Values estimated by a neural network for possibly hypothetical materials (not first-principles results).

Formula & Space group & Theory & Lowest plasmon energy [eV] \\
\hline
Nb$_{2}$PZr$_{6}$ & P$\bar{3}$1m & ML-DFT-r2SCAN & 17.5 \\